orthorhombic MgBi2Se4 (Imma), (110) facet
functional: ML-r²SCAN+D4
surface energy: 0.4 J/m2